ZnSr2SbAs (space group P41212, tetragonal), (110) surface plane, from the bulk band edges by ML-HSE06 -> electron affinity 2.43 eV
strontium aluminum hydride (SrAlH5) (space group Pbcm, orthorhombic), at a temperature of 300 K by ML-r2SCAN -> heat capacity weighted anharmonic linewidth percent of frequency 3.11
intermetallic CuAu5In2 (space group Pbam, orthorhombic) by ML-r2SCAN -> volume 17.8 Å³/atom
C4H3N5 (space group I4/mmm, tetragonal) by ML-r²SCAN+rVV10 -> highest longitudinal phonon frequency at gamma 3583 cm-1
Cs2ZrAs2S6 (space group P-3) by ML-r²SCAN+rVV10 shifted to the HSE06 gap -> refractive index at 589 nm (across c) 2.87
BaBeSe2O6 (space group Pnma, orthorhombic) by ML-r²SCAN+U and HSE06 -> ionic permittivity 5.3
intermetallic Nb4AlRh (space group I-4, tetragonal) by ML-r2SCAN (remark: probably metallic, and in good metals electrons carry most of the heat) -> minimum lattice thermal conductivity 0.99 W/(m K)
CaTiSi4IrPd5 (space group I4mm, tetragonal) by ML-r2SCAN -> reflectance (650 nm) 55.2 %
InKBrCl (space group Pna21, orthorhombic) by ML-HSE06 -> predicted least direct gap with spin-orbit coupling 2.70 eV
intermetallic TiNb2Cu (space group P4/nmm, tetragonal) by ML-r2SCAN -> resistivity times mean free path along worst axis 13.3 ×10⁻¹⁶ Ω m²
lanthanum indium plutonium oxide (LaInPuO6) (space group R3c, rhombohedral) by ML-r2SCAN -> distance to the next conduction band of its spin 0.04 eV
lanthanum titanium phosphide (La3Ti9P2) (space group Immm, orthorhombic) by ML-r2SCAN -> reflectance (650 nm) 57.8 %